Compound & Space group & System & Functional & Result \\
\hline
KSrCaYTe$_{4}$ & R3m & - & ML-r2SCAN+rVV10 & hole density of states mass 0.8 m_e \\
Ca$_{3}$HfGe$_{2}$N$_{6}$ & C2/m & temperature: 300 K & ML-r²SCAN & lattice thermal conductivity (c) 5 W/(m K) \\
Au3RuSb6 & P21 & - & ML-r²SCAN & lowest plasma frequency 2.2 eV \\
gallium rhodium sulfide (Ga$_{6}$RhS$_{5}$) & C2/m & - & ML-r²SCAN & elastic constant (C11) 104 GPa \\
SnSeS & C2/m & - & ML-r2SCAN+rVV10 & predicted least direct gap 1.3 eV \\
BeU2I6 & P-31m & - & ML-r2SCAN+rVV10 & electron density of states mass 3 m_e \\
potassium barium niobium oxide (KBa$_{2}$Nb$_{3}$O$_{10}$) & P4/mmm & - & ML-r²SCAN & mean sound speed 3.5 km/s \\
C$_{6}$H$_{16}$GeI$_{2}$As$_{2}$ & P$\bar{1}$ & - & ML-r2SCAN+rVV10 shifted to the HSE06 gap & Abbe number 12 \\
LaIr3Pd4 & P4/mmm & - & ML-r²SCAN & resistivity times mean free path along best axis 9 ×10⁻¹⁶ Ω m² \\
calcium titanium zirconium nitride (Ca$_{3}$TiZr$_{2}$N$_{6}$) & C2/m & temperature: 300 K & ML-r²SCAN & median free path (heat carriers) 16 nm \\
cadmium gallium sulfide (Cd$_{2}$Ga$_{2}$S$_{5}$) & C2 & - & ML-r2SCAN shifted to the HSE06 gap & refractive index at long wavelengths 2.3 \\
Sr6Ge2NF & Fm-3m & - & ML-r2SCAN+rVV10 & cohesive energy 3.8 eV/atom \\
Be$_{11}$Al$_{2}$Si$_{11}$P$_{24}$ & P1 & - & ML-r²SCAN & density 2.4 g/cm³ \\
Hf$_{6}$RuAl$_{2}$ intermetallic & P$\bar{6}$2m & - & ML-r²SCAN & interband ε2 (5 eV) 9 \\
Y4MgBa5 & P4/mmm & - & ML-r²SCAN & elastic constant (C11) 30 GPa \\
manganese gallium chromium selenide (Mn$_{2}$GaCr$_{3}$Se$_{8}$) & R$\bar{3}$m & - & ML-r2SCAN shifted to the HSE06 gap & birefringence at 589 nm 0.09 \\